PrBi2Nb20 (Fd-3m, #227) | ML-DFT-r2SCAN | imaginary part of the interband dielectric function at 0.75 eV: 80
La2GaN (Cmcm, #63) | ML-r²SCAN+rVV10 | product of electrical resistivity ρ and carrier mean free path λ: 24 ×10⁻¹⁶ Ω m²